About these data: all values are estimated by a machine-learned model of the named method and are neither calculated nor measured. Some random noise has been added.

The estimated r2SCAN meta-GGA value of the relaxed film-substrate work of separation for an interface holding a sheet density of 1.4e15 titanium atoms per cm² between titanium nitride (001) and TaN-terminated ε-Fe2N-structured ditantalum nitride (11-21) (remark: not checked against measurements) is 2.8 J m⁻².
For the work of adhesion (energy per area to part the interface into relaxed surfaces, leaving the impurity where the energy is lower) for titanium (0001)/rock salt-structured scandium nitride (001) with 12.9 zirconium atoms per square nanometre between film and substrate (remark: this method failed its lab check), the estimated r²SCAN+rVV10 value is about 2.6 J m⁻².
For the film-substrate work of separation (including relaxation, with the impurity remaining on the surface where it is more stable) of antimony (0001) on ζ-Fe2N-structured ditungsten carbide (111) with sulfur at 1.20 monolayer coverage between them (remark: this method has passed no lab check, and failed one on pairs that react), estimated r²SCAN+rVV10 yields 0.4 J m⁻².
Within the estimated r2SCAN meta-GGA approximation, the relaxed separation work for the AgMg (110)/α-MoB-structured molybdenum monoboride (112) interface with carbon at a coverage of 0.40 ML (remark: not checked against measurements) takes the value 1.9 J m⁻².
With the estimated r2SCAN meta-GGA functional, the relaxed work of adhesion for an overlayer of chromium (110) on N-terminated tantalum nitride (11-21) (ε-TaN type) with 1.3e15 atoms/cm² of nitrogen at the buried interface (remark: not checked against measurements) works out to 1.8 J m⁻².
